Throughout this document, values are a machine-learned model's estimates of what the named functional would produce, not calculations or measurements. Some random noise has been added.

The table lists the estimated HSE association energy (neutral pair from neutral constituents, > 0 is attractive) for the Bi_{O}–Sc_{Ge} pair in tetragonal GeO₂ as about 1.8 eV.
The value we adopt for the estimated HSE E_bind (neutral defects, positive = bound) of a Pd_Ge-Sc_i pair in zinc-blende Si0.5Ge0.5 (an ordered alloy) is about 2.2 eV.
Modelling the S_i defect in the interfacial region of a-Si₀.₆Ca₀.₄O₁.₁₆N₀.₂₉/SiGe(100) (remark: an idealized interface; a learned potential made the glass) with estimated r²SCAN, one finds that the dopant segregation energy is -0.4 eV.
Checked the estimated r²SCAN relaxed separation work (lower of the values for leaving the impurity on the film or on the substrate) for Ta(110) bonded to rock salt-type TiN(001) with 0.67 ML of F in between (remark: not checked against measurements) and got 0.6 J/m².
Property: binding energy (positive if they attract) (between neutral defects); system: a nearest-neighbor Pt_i–Pd_Ge pair in zincblende SiGe (ordered alloy phase); estimated HSE value: 1.7 eV.
Method: estimated HSE; property: binding energy for neutral defects (energy released on pairing); structure: interstitial W complexed with interstitial Zn (Wᵢ–Znᵢ) in Ge; value: 1.4 eV.
The estimated r²SCAN value of the segregation energy for an extra vanadium atom between lattice sites at the interface between a-CaO and Si(100) (remark: an idealized interface; a learned potential made the glass) is about -2.1 eV.
The estimated r²SCAN number for the interfacial segregation energy (energy at the preferred interface site, taking the semiconductor interior as zero) of one Sb atom in place of a host Si atom at the junction of Ni₂Si (Co2Si type) and SiGe(100) (remark: an idealized interface) is -0.5 eV.
With estimated r²SCAN+rVV10, the relaxed work of separation for a layer of Au(111) on a substrate of C40-type VSi₂(0001) with F at a coverage of 0.86 ML sandwiched between them (remark: this method has passed no lab check, and failed one on pairs that react) is 0.5 J/m².
For a layer of Sn(100) on a substrate of CuAl2-type Ni₂B(101) with 1.1e15 atoms/cm² of F sandwiched between them (remark: not checked against measurements), we find the estimated r²SCAN relaxed interfacial work of separation to be 1.2 J/m².
Modelling Pt(111) deposited over B at 3.6 atoms per nm² on spinel-type MgGa₂O₄(001) (remark: this method failed a lab check: a work of adhesion's change between two substrates) with estimated r²SCAN+rVV10, one finds that the relaxed work of separation (impurity left on the energetically preferred surface) is 1.7 J/m².
Method: estimated HSE; property: complex binding energy (positive = bound) for neutral pair from neutral constituents; structure: Cd replacing Ge next to Br replacing Si in zincblende SiGe (F$\bar{4}$3m, no. 216, ordered alloy); value: about 2.5 eV.
Here the cluster binding energy (isolated neutral vacancy and dopants minus the neutral cluster) for a vacancy decorated with two S and two Mg on adjacent substitutional sites in Ge is given by estimated HSE as 6.30 eV.
The table lists the estimated r²SCAN interfacial work of separation for TaN(001) (rock salt type) coated with CuZn(110), with a sheet density of 5.2e14 N atoms per cm² at the boundary (remark: not checked against measurements) as 1.3 J/m².
Result for Ni on C's site next to Ru on C's site in C (Fd-3m), estimated HSE level, binding energy E_b (neutral pair from neutral constituents, positive = bound): 0.5 eV.
